Surrogate-model predictions

trigonal Co2AlSi2(11-20) covered by cubic CoGa(110) was studied in ML-r2SCAN+rVV10, where its W_sep equals 3.14 J/m².